Q: What does ML-r2SCAN+rVV10 with HSE06 band edges give for titanium trisulfide monolayer supported on titanium disulfide (remark: this method failed a lab check)?
A: The electron barrier is 0.9 eV.

Q: What does ML-r2SCANh give for orthorhombic Al₁₃AgBi₂O₂₃ in Cmmm?
A: The static dielectric constant is 15.

Q: What does ML-r²SCAN give for amorphous SiO2/HfO2 with an oxide layer of 50% Ho and 50% Sc, at 3.6×10¹⁴ cations/cm² (remark: a learned potential made the glass; this method failed a lab check; the HfO2 is largely crystalline)?
A: The threshold shift is -0.25 V.

Q: What does ML-HSE06+SOC give for the gallium arsenide/gallium arsenide interface on AlP₀.₆₂₅Sb₀.₃₇₅(001) (remark: this method failed a lab check)?
A: The hole barrier from the first layer into the second is 0.0 eV.

Q: What does ML-r²SCAN give for Ac3La3Al3Ge11Rh4 in Pmm2?
A: The shear modulus is 46 GPa.

Task: estimate the ML-r2SCAN+rVV10 result for tetragonal KHf₆Te₂ in I4/mmm.
Answer: formation energy -0.4 eV per atom

Task: estimate the ML-r²SCAN result for monoclinic RbLiCdO₂ in C2/c.
Answer: formation energy -1.5 eV per atom

Task: estimate the ML-r²SCAN result for the (017) surface of LaPd5Si2 in Immm.
Answer: work function 4.1 eV

Q: What does ML-r2SCAN+rVV10 give for the (1110) surface plane of tetragonal ZnCa₄Se₅ in I4̄m2 (from the bulk band edges)?
A: The ionization energy is 5.1 eV.

Task: estimate the ML-r²SCAN result for a-N-B-Mo (27 at.% B and 5 at.% Mo, balance N) (remark: a learned potential made the glass).
Answer: density 3.3 g/cm³

Q: What does ML-r²SCAN give for a-SiO₂/(P,Pa)Ox/a-HfO₂ (P:Pa = 75:25 in the interlayer) (remark: a learned potential made the glass; this method failed a lab check; the HfO2 is largely crystalline)?
A: The threshold shift is -0.56 V.

Task: estimate the ML-r2SCAN+rVV10 with HSE06 band edges result for Fd-3m YPt2(110) on R3m InSe(0001) (remark: this method failed a lab check).
Answer: electron barrier 0.5 eV

Q: What does ML-r²SCAN give for trigonal RbSc₃Hf₂N₆ in P3̄m1?
A: The shear modulus is 112 GPa.

Q: What does ML-r²SCAN give for tetragonal zinc metaarsenite in P4₂/mbc?
A: The mean lattice thermal conductivity with one isotope of each element at 300 K by the Boltzmann equation in r2SCAN is 2.9 W/(m K).

Q: What does ML-r²SCAN give for amorphous In42Zn32Ga26 oxide (remark: a learned potential made the glass)?
A: The static dielectric constant is 14.

Q: What does ML-r2SCAN with HSE06's shift give for amorphous barium tantalum oxide (Ta/(Ba+Ta) = 0.46) (remark: a learned potential made the glass; this method failed a lab check)?
A: The predicted Tauc gap is 5.3 eV.

Q: What does ML-r²SCAN give for CoSn2 on Ge(111)?
A: The interface energy is 0.6 J/m².

Task: estimate the ML-r2SCAN+rVV10 result for orthorhombic InGaN₂(010) [wurtzite (10-10)] on top of tetragonal iridium oxide (110) (remark: this method failed a lab check).
Answer: work of separation 1.9 J/m²

Q: What does ML-r2SCAN+rVV10 with HSE06 band edges give for Sr-terminated strontium stannate (010) with a copper(111) overlayer?
A: The electron barrier is 0.6 eV.

Q: What does ML-r2SCAN+rVV10 give for tetragonal Cu₂MgTiTe₄ in P4̄2m?
A: The predicted band gap is 1.0 eV.

Q: What does ML-r²SCAN give for CdZrO3 in Pna21?
A: The electron effective mass is 0.4 electron masses.

Q: What does ML-r2SCAN+rVV10 give for orthorhombic Cs₃TaSe₄ in Pnma?
A: The shear modulus is 6 GPa.

Task: estimate the ML-r2SCAN+rVV10 result for a-Se-S-Ge (27 at.% S and 26 at.% Ge, balance Se) (remark: a learned potential made the glass).
Answer: density 3.5 g/cm³

Task: estimate the ML-r2SCAN+rVV10 result for orthorhombic RbZnPuTe₃ in Cmcm.
Answer: hole mass 0.8 m_e

Q: What does ML-r2SCAN with HSE06 band edges give for aluminum-site palladium (PdAl) in hexagonal barium monoaluminate in P6₃ (in the growth that favours it most) (remark: further charges may be stable)?
A: The formation energy with Fermi level in mid gap is 2.6 eV.

Q: What does ML-r2SCAN+rVV10 give for the (101) surface plane of orthorhombic Ag₂ZrSe₃ in Pmn2₁?
A: The surface energy is 0.4 J/m².

Q: What does ML-r2SCAN+D4 give for the (0001) surface plane of hexagonal Hf₂PoBr₂ in P6₃/mmc?
A: The work function is 3.3 eV.

Task: estimate the ML-r2SCAN+rVV10 with HSE06 band edges result for tellurium-site antimony (SbTe) in rhombohedral PbSnTe₂ in R3m (in the growth that favours it most) (remark: further charges may be stable).
Answer: formation energy with Fermi level in mid gap 0.1 eV

Task: estimate the ML-r²SCAN result for hexagonal LaCu₂ in P6/mmm.
Answer: mean linear thermal expansion at 300 K 13 ppm/K

Q: What does an ML model of a dielectric-dependent hybrid+SOC give for the KNb₀.₅Ta₀.₅O₃/Pb₀.₅Ba₀.₅TiO₃ interface on SrTiO₃(001) (remark: this method failed a lab check)?
A: The electron barrier from the first layer into the second is 0.2 eV.

Task: estimate the ML model of the study of adsorption in HSE06 (starting from r2SCAN's structures) result for the (0001) surface plane of rhombohedral Si₃Se₄ in R3̄m.
Answer: adsorption energy of CO by HSE06 0.0 eV

Q: What does ML-r²SCAN give for monoclinic Mg₈PdCu₂ in C2/m?
A: The bulk modulus is 56 GPa.